Surrogate-model predictions

estimated HSE06 gives As on O's site next to Ga on Al's site in alpha-Al2O3 an association energy for As_O(+5) + Ga_Al(0) → As_O–Ga_Al(+5) of 0.56 eV. ML-estimated HSE06 predicts that the I_O-Sc_Hf complex in monoclinic HfO2 has a Fermi-level-dependent binding energy at the host's own trapped hole's level of 1.77 eV.